Machine-learning estimates for real and hypothetical materials.

Calculations on Pm$\bar{3}$m PbTiO$_3$ (100) with an I4/mcm W$_5$Si$_3$ (110) overlayer, lattice match 2 with ML-r2SCAN+rVV10 (remark: this method failed a lab check) yield a work of separation of 2.23 J/m².

With ML-r2SCAN+U, we obtain for Na$_6$CdF$_8$ in No. 225 a hole mass of 8.5 m_e.

Calculations on the La$_3$In/ZnO (000$\bar{1}$) interface with ML-r2SCAN with HSE06 band edges (remark: this method failed a lab check) yield an electron barrier of -0.17 eV.

With ML-r2SCAN+rVV10 with HSE06 band edges, we obtain for the interface between Mg (0001) and BaO (001) an electron barrier of 0.64 eV.

Calculations on an isolated Ti solute atom in platinum with ML-DFT (r2SCAN) yield a heat of solution from its element of -4.15 eV.

With ML-r2SCAN+rVV10 with HSE06 band edges, we obtain for Fm$\bar{3}$m TiN (100)/Pnnm FeP$_2$ (101) (remark: this method failed a lab check) an electron barrier of 0.77 eV.

Calculations on the (101) face of InGe$_2$Te$_3$ in No. 44 with ML-DFT (r2SCAN) yield a surface energy of 0.18 J/m2.

With ML-DFT (r2SCAN), we obtain for Co–Si–B glass (65 at.% Co, 9 at.% Si and 26 at.% B) (remark: a learned potential made the glass) a density of 7.73 g/cm³.